Compound; Space group; System; Method; Remark; Result
orthorhombic Sc₂S₃(001)/cubic SrTe(100) heterojunction; -; -; ML-r²SCAN+rVV10 with HSE06 band edges; -; VBO (Sc₂S₃ − SrTe) -0.85 eV
trigonal RbHf₂N₃; #164; at 300 kelvin; ML-DFT-r2SCAN; -; lattice thermal conductivity κl in the absence of isotopic disorder 11.9 W/m·K
orthorhombic Pm₂Ti₂O₇; #59; (001)-oriented surface, from the bulk band edges; ML-DFT-r2SCAN; 4f levels left out; E_vac − E_VBM 6.53 eV
silicon strontium oxide glass (Si₀.₇₃Sr₀.₂₇O₁.₇₃); -; -; an ML model of a learned potential; -; mass density ρm 2.89 g/cm³